Surrogate-model predictions

surrogate HSE06 run on α-GaN, Be atom at an interstitial site paired with a N interstitial (remark: shallow levels aren't counted) finished: ε(+2/+1) − E_V = 0.95 eV
estimated HSE06 run on β-Si3N4 [P63/m], Zn_Si substitution next to interstitial O (remark: shallow levels aren't counted) finished: ε(+1/0) − E_V = 0.15 eV
surrogate HSE06 run on zinc-blende ZnS, titanium on the zinc site next to titanium substituting for zinc (remark: shallow levels aren't counted) finished: thermodynamic charge transition level (+2/+1) from the valence band = 1.71 eV
estimated HSE06 run on silicon, F_i interstitial beside a selenium atom occupying a silicon site (remark: shallow levels aren't counted) finished: ε(+1/0) − E_V = 1.11 eV